Within ML-r²SCAN+rVV10, amorphous Ta61Sc39 oxide (remark: a learned potential made the glass) is found to have a Young's modulus (Y) of 108 GPa.

Within ML-r²SCAN+rVV10 with HSE06 band edges, a film of Sc3InN (100) [Pm-3m] on Lu2SiO5 (20-1) [C2/c] (remark: this method failed a lab check) is found to have a Schottky barrier to the conduction band of 1.4 eV.

A magnesium interstitial defect in monoclinic CoGaAl2O6 (Pc) was studied in an ML model of the study of a defect (r²SCAN, against HSE06's band edges) (remark: further charges may be stable), where its ΔE_f of the defect at midgap under optimal growth conditions for its formation equals 4.5 eV.

Within ML-r²SCAN+rVV10, the (101) facet of tetragonal InAsS4 (I-4) is found to have a surface energy γ of 0.4 J/m².

A manganese-on-germanium substitution in rhombohedral BaGeF6 (R-3m) was studied in ML-r²SCAN with HSE06 band edges (remark: further charges may be stable), where its (1-/0) CTL above the VBM equals 4.8 eV.

Within ML-r²SCAN+rVV10, the (0001) facet of rhombohedral Tl3TaSeS3 (R3m) is found to have an ionization potential of 5.3 eV.

Within ML-r2SCAN, tetragonal La2SePd3Ge4 (P-4m2) is found to have an E_f of -0.9 eV atom⁻¹.

The (105) facet of tetragonal RbCu2Te2 (I4/mmm) was studied in ML-r2SCAN, where its work function equals 3.9 eV.